Predictions of a model fitted to DFT for real and hypothetical materials:

crystal, symmetry, theory, shear modulus μ [GPa]
rhombohedral La3Pt7Zn2, R-3m, ML-r2SCAN meta-GGA, 59
tetragonal Na4CeUAg2S8, I4/m, ML-r2SCAN+rVV10, 20.8
tetragonal Sr2PaRh2N4, P4_2/mmc, ML-r2SCAN meta-GGA, 61
YNiSn2Te6, R-3m, ML-r2SCAN+rVV10, 13.5
tetragonal Gd7V5Ga3Ge14Rh14, P4mm, ML-r2SCAN meta-GGA, 70
orthorhombic Y2Cu2MgC, Immm, ML-r2SCAN meta-GGA, 35.4
monoclinic Sc3CuGe3, C2/m, ML-r2SCAN meta-GGA, 64
monoclinic Sr4CrN5, C2/m, ML-r2SCAN meta-GGA, 34.7